Sb2Ti4O11 (P-3) was studied in ML-HSE06, on the structure from r²SCAN+rVV10, where its electronic permittivity in HSE06 equals 4.91.